Estimates for ideal, clean interfaces

- P4/mmm FePt(001) on I-4 ZnAl2Te4(100): ML-predicted r²SCAN+rVV10 (remark: this method failed a lab check: work of separation) interfacial work of separation 1.66 J/m^2
- Cu3Ge(001)/TaN(11-20) [P-6m2] interface: ML-predicted r²SCAN+rVV10 interfacial work of separation 2.96 J/m^2
- NiGe(101)/SrCaGe(001) interface: ML-predicted r²SCAN+rVV10 (remark: this method failed a lab check: work of separation) interfacial work of separation 1.76 J/m^2
- Nb3Au(100)/Rb2O(100) interface: ML-predicted r²SCAN+rVV10 (remark: this method failed a lab check: work of separation) interfacial work of separation 1.44 J/m^2
- Pm-3m HfIr3(100) on I41/amd TiO2(112): ML-predicted r²SCAN+rVV10 (remark: this method failed a lab check: work of separation) interfacial work of separation 2.4 J/m^2
- InGaP2(112) [zincblende (110)]/VFeSb(110) interface: ML-predicted r²SCAN+rVV10 interfacial work of separation 2.52 J/m^2
- ScPt3(100)/FeNi3(100) interface: ML-predicted r²SCAN+rVV10 interfacial work of separation 4.33 J/m^2
- CoPt(100)/AuZn(110) interface: ML-predicted r²SCAN+rVV10 interfacial work of separation 3.33 J/m^2